Properties predicted by machine learning for real and hypothetical materials

We ran ML-r2SCAN+rVV10 with HSE06 band edges on a hexagonal Mo2GaC (0001)/cubic silicon (111) Schottky contact (remark: this method failed a lab check) and found that its electron barrier height is 0.4 eV.
When an α-W (111)/rhombohedral RbTmS2 (0001) Schottky contact is calculated with ML-r2SCAN+rVV10 with HSE06 band edges (remark: this method failed a lab check; 4f levels left out), the electron barrier height is 3.0 eV.
We ran ML-r2SCAN+rVV10 with HSE06 band edges on Pm-3m Ti3AlC(110) on Cmcm BaPdS2(110) (remark: this method failed a lab check) and found that its electron barrier height is 0.0 eV.
We ran ML-r2SCAN+rVV10 with HSE06 band edges on an orthorhombic Ir2Si (001)/rhombohedral RbLuS2 (0001) Schottky contact (remark: this method failed a lab check) and found that its electron barrier height is 3.0 eV.
When an orthorhombic FeAl6 (111)/hexagonal boron nitride (0001) Schottky contact, coincidence cell 2 is calculated with ML-r2SCAN+rVV10 with HSE06 band edges (remark: this method failed a lab check), the electron barrier height is 2.7 eV.
We ran ML-r2SCAN+rVV10 with HSE06 band edges on a cubic lanthanum hexaboride (111)/hexagonal molybdenum diselenide (0001) Schottky contact (remark: this method failed a lab check) and found that its electron barrier height is 0.3 eV.
We ran ML-r2SCAN+rVV10 with HSE06 band edges on R-3m HgIn(11-20) on P-1 HfZrO4(001) [baddeleyite (001)] (remark: this method failed a lab check) and found that its electron barrier height is 1.2 eV.
When a D03 triiron silicide (111)/tetragonal cadmium silicon arsenide (110) Schottky contact is calculated with ML-r2SCAN+rVV10 with HSE06 band edges (remark: this method failed a lab check), the electron barrier height is 0.7 eV.
When a fcc nickel (100)/cubic ruthenium disulfide (100) Schottky contact is calculated with ML-r2SCAN+rVV10 with HSE06 band edges (remark: this method failed a lab check), the electron barrier height is 0.2 eV.
We ran ML-r2SCAN+rVV10 with HSE06 band edges on Fm-3m Al(111) on I-42d AgAlTe2(110), fit 3 (remark: this method failed a lab check) and found that its electron barrier height is 1.0 eV.
When an orthorhombic dimolybdenum carbide (101)/orthorhombic dicalcium germanide (100) Schottky contact is calculated with ML-r2SCAN+rVV10 with HSE06 band edges (remark: this method failed a lab check), the electron barrier height is 0.2 eV.
We ran ML-r2SCAN+rVV10 with HSE06 band edges on a cubic titanium carbide (100)/spinel magnesium orthogermanate (110) Schottky contact (remark: this method failed a lab check) and found that its electron barrier height is 1.7 eV.